Learned estimates of DFT results for real and hypothetical materials

V6W5Al (Immm)
functional: ML-r²SCAN
interband ε_2 at 5 eV: 16.7

Ir5RhSc4Y2 (Amm2, no. 38)
functional: ML-r²SCAN
interband ε_2 at 5 eV: 11.1